# Learned estimates of DFT results for materials that may not exist (not first-principles results)

compound, symmetry, system, functional, remark, result
LiMn₂Al(100) surface, "Fm-3m, no. 225", -, ML-r2SCAN meta-GGA, -, electron work function 3.47 eV
NiPd8In3, Fmmm, -, ML-r2SCAN meta-GGA, -, shear modulus 47.2 GPa
film of SiC₂N₄(110) on KZnF₃(110), -, -, ML-r2SCAN+rVV10, this method failed a lab check, interface separation energy 0.80 J/m^2
amorphous Ga₀.₆Si₀.₄O₁.₇/1L MoS₂, -, -, ML-r2SCAN with hybrid band edges, a learned potential made the glass; this method failed a lab check, conduction-band offset ΔE_c (barrier for electrons) 0.98 eV
MgIn₂₁GeAs₇S₄₅, "P1, no. 1", -, "ML-r2SCAN, quasi-harmonic to first order", -, direction-averaged linear expansion coefficient α_L(300 K) computed with the r2SCAN functional 10.1 ×10⁻⁶ K⁻¹
EuAuHg₂, "Cmcm, no. 63", -, ML-r2SCAN meta-GGA, -, estimated electronic band gap 0.00 eV
ZnTe(110) covered by KNbO₃(100), -, -, ML-r2SCAN+rVV10 with HSE06 band edges, -, VBO (KNbO₃ relative to ZnTe) -2.68 eV
CuSbSe, "Pmn2₁, no. 31", -, ML-r2SCAN+rVV10, -, ΔH_f -0.10 eV/atom
CrNb₃Se₈, "P-3m1, no. 164", -, ML-r2SCAN+rVV10, -, ΔH_f -0.91 eV/atom
Bi₂O₂Se, "C2/c, no. 15", F_Se, ML-HSE06 hybrid DFT, further charges may be stable, (+/0) donor level above the valence band 1.62 eV
Au(111) on TiSi2(001) (C54 structure), -, -, ML-r2SCAN+rVV10, this method failed a lab check, work of interfacial separation per unit area 2.60 J/m^2
Ba₂MgSnN, "P4/mmm, no. 123", -, ML-r2SCAN+rVV10, -, estimated electronic band gap 0.00 eV